Estimates, from a fitted model

# ML-estimated Young modulus [GPa]; ML-estimated atomic volume [Å³]; ML-estimated formation enthalpy [eV/atom]; ML-estimated Debye characteristic temperature [K]
H₇AuCl₄O₆: 16.6 13.8 -0.50 196
Pt₅.₃Rh₀.₇: 186 14.9 0.01 246
Ta₃Pd: 252 17.2 -0.19 267
Fm-3m HfNbMnTiFeC5: 350 10.5 -0.51 582
La₀.₈₄Ho₂.₁₆NbO₇: 192 13.6 -3.65 433
BrH₅InO₅P: 33.4 12.2 -1.38 271
HfZrMoC₃: 430 11.8 -0.78 616
AlTePt: 96 21 -0.69 231
YbSbRu: 116 21 -0.73 229
TiNi₁₂: 228 11.2 -0.15 453
Sr₂DyTi₃O₇: 201 12.7 -3.23 492
CeB: 121 18.1 -0.49 312
Gd2O7SrTl2: 137 14.6 -2.49 328
HfMnTaWZrC₅ (Fm3̄m, No. 225): 402 11.2 -0.61 530
ordered ZrSi₀.₅Sn₀.₅: 174 20 -0.85 374
Ho2Sn2Se7: 59 26 -1.16 204